Learned estimates of DFT results for known or invented materials

ML-r²SCAN+rVV10 run on K2BaThSe4 (space group P2/m) finished: estimated minimum direct band gap = 2.3 eV
ML-r2SCAN meta-GGA run on Ba₂NbInSi₂IrPt₆ (space group P3) finished: unscreened intraband plasma energy = 2.8 eV